Neural-network predictions for known or invented materials (not first-principles results)

crystal	space group	system	theory	remark	result
Lu(SeO₃)F	P2₁/m	nitrogen substitutional on oxygen	ML-DFT-HSE06	further charges may be stable	transition level above valence band (+1/0) 1.79 eV
Ca₂TaGaAg₃F₁₅	P2₁2₁2₁	-	ML-DFT-HSE06	-	estimated band gap 4.42 eV